Estimates from a network trained on simulations for known or invented materials:

compound & functional & remark & conduction band lineup (second layer measured from the first layer) [eV] \\
\hline
In0.125Al0.25Ga0.625N/Ga0.8125In0.1875N heterojunction, (0001) orientation, at the in-plane lattice constant of GaN & ML-HSE06 with spin–orbit coupling & this method failed a lab check & -0.44 \\
Ge0.53125Si0.46875/Ge0.6875Si0.3125 heterojunction, (110) orientation, at the in-plane lattice constant of Ge0.875Sn0.125 & ML-HSE06 with spin–orbit coupling & this method failed a lab check & 0.07 \\
AlSb0.75P0.25/AlSb0.75As0.25 heterojunction, (110) orientation, at the in-plane lattice constant of InAs & ML-HSE06 with spin–orbit coupling & this method failed a lab check & 0.13 \\
Ga0.3125In0.6875As/In0.75Ga0.25As0.875P0.125 heterojunction, (001) orientation, at the in-plane lattice constant of In0.0625Al0.9375As & ML-HSE06 with spin–orbit coupling & this method failed a lab check & 0.04 \\
In0.4375Ga0.5625As0.6875P0.3125/Ga0.75Al0.25As heterojunction, (001) orientation, at the in-plane lattice constant of GaAs & ML-HSE06 with spin–orbit coupling & this method failed a lab check & 0.36 \\
Hg0.0625Cd0.1875Mg0.75Se/In0.625Al0.125Ga0.25As heterojunction, (001) orientation, at the in-plane lattice constant of InP & ML-HSE06 with spin–orbit coupling & this method failed a lab check & -0.54 \\
In0.1875Ga0.8125As0.5Sb0.5/Al0.3125Ga0.6875As0.875P0.125 on Zn0.625Mg0.375Se(001) & ML-HSE06 with spin–orbit coupling & this method failed a lab check & 0.21 \\
In0.5Ga0.5As/In0.75Al0.25As on InAs0.875P0.125(001) & ML-HSE06 with spin–orbit coupling & this method failed a lab check & 0.23 \\
In0.5Al0.4375Ga0.0625As/In0.1875Al0.8125As0.125Sb0.875 on In0.875Al0.125As(001) & ML-HSE06 with spin–orbit coupling & this method failed a lab check & 0.77 \\
MgSe0.5625S0.4375/In0.125Al0.625Ga0.25As0.5Sb0.5 heterojunction, (001) orientation, at the in-plane lattice constant of Al0.5625Ga0.4375As0.25Sb0.75 & ML-HSE06 with spin–orbit coupling & this method failed a lab check & -0.03 \\
ZnSe/In0.25Ga0.75As0.125P0.875 on GaAs(001) & ML-HSE06 with spin–orbit coupling & this method failed a lab check & 0.11 \\
Hg0.5Zn0.3125Mg0.1875S/AlAs0.5P0.5 on Al0.4375Ga0.5625As(110) & ML-HSE06 with spin–orbit coupling & this method failed a lab check & 0.87 \\
Ga0.5In0.5P/In0.6875Al0.0625Ga0.25As heterojunction, (110) orientation, at the in-plane lattice constant of GaAs & ML-HSE06 with spin–orbit coupling & this method failed a lab check & -0.53 \\
GaAs/In0.5625Al0.125Ga0.3125As0.875Sb0.125 heterojunction, (001) orientation, at the in-plane lattice constant of In0.0625Ga0.9375P & ML-HSE06 with spin–orbit coupling & this method failed a lab check & -0.52 \\
GaAs0.4375P0.375Sb0.1875/Ge heterojunction, (110) orientation, at the in-plane lattice constant of Ge & ML-HSE06 with spin–orbit coupling & this method failed a lab check & -0.20 \\
CdSe/CdTe0.375S0.625 heterojunction, (001) orientation, at the in-plane lattice constant of CdTe & ML-HSE06 with spin–orbit coupling & this method failed a lab check & 0.19 \\
InP0.0625As0.9375/InP heterojunction, (110) orientation, at the in-plane lattice constant of InP & ML-HSE06 with spin–orbit coupling & this method failed a lab check & 0.36 \\
Cd0.4375Zn0.5625Se/In0.5625Ga0.4375As0.8125Sb0.1875 heterojunction, (001) orientation, at the in-plane lattice constant of In0.375Ga0.625As & ML-HSE06 with spin–orbit coupling & this method failed a lab check & -0.23 \\
In0.125Ga0.875As0.8125Sb0.1875/In0.9375Al0.0625As0.3125P0.6875 heterojunction, (001) orientation, at the in-plane lattice constant of InP & ML-HSE06 with spin–orbit coupling & this method failed a lab check & 0.07 \\
Ga0.1875In0.8125P/Hg0.1875Mg0.8125S0.75Te0.25 heterojunction, (001) orientation, at the in-plane lattice constant of InP & ML-HSE06 with spin–orbit coupling & this method failed a lab check & 0.25 \\
In0.25Ga0.75As0.0625P0.9375/Ga0.0625In0.9375P heterojunction, (110) orientation, at the in-plane lattice constant of GaAs & ML-HSE06 with spin–orbit coupling & this method failed a lab check & -0.30 \\
InP/AlSb0.5As0.5 heterojunction, (001) orientation, at the in-plane lattice constant of GaAs & ML-HSE06 with spin–orbit coupling & this method failed a lab check & 0.25 \\
Ge0.40625Si0.59375/Ge0.15625Si0.84375 heterojunction, (001) orientation, at the in-plane lattice constant of Si & ML-HSE06 with spin–orbit coupling & this method failed a lab check & -0.09 \\
In0.0625Ga0.9375As0.625Sb0.375/Ge on Ge(001) & ML-HSE06 with spin–orbit coupling & this method failed a lab check & -0.02 \\
GaSb/GaSb0.25As0.75 heterojunction, (001) orientation, at the in-plane lattice constant of GaAs & ML-HSE06 with spin–orbit coupling & this method failed a lab check & -0.15 \\
In0.1875Al0.0625Ga0.75As/GaAs0.1875P0.5Sb0.3125 heterojunction, (001) orientation, at the in-plane lattice constant of InP & ML-HSE06 with spin–orbit coupling & this method failed a lab check & 0.42 \\
InP0.25As0.75/Ga0.75Al0.25Sb heterojunction, (001) orientation, at the in-plane lattice constant of InP & ML-HSE06 with spin–orbit coupling & this method failed a lab check & 0.96 \\
InP/AlP0.5As0.5 heterojunction, (001) orientation, at the in-plane lattice constant of In0.375Al0.625As & ML-HSE06 with spin–orbit coupling & this method failed a lab check & 0.10 \\
In0.5Ga0.5P0.875Sb0.125/Zn0.125Cd0.875S0.25Te0.75 on Zn0.25Mg0.75Se(110) & ML-HSE06 with spin–orbit coupling & this method failed a lab check & 0.16 \\
Ga0.6875In0.3125N/In0.0625Al0.6875Ga0.25N heterojunction, (0001) orientation, at the in-plane lattice constant of Cd0.125Zn0.875O & ML-HSE06 with spin–orbit coupling & this method failed a lab check & 1.33 \\
In0.3125Al0.5Ga0.1875As/In0.5625Al0.4375As on GaSb(001) & ML-HSE06 with spin–orbit coupling & this method failed a lab check & -0.06 \\
Ge0.78125Si0.21875/Sn0.03125Si0.96875 heterojunction, (001) orientation, at the in-plane lattice constant of Si & ML-HSE06 with spin–orbit coupling & this method failed a lab check & -0.29 \\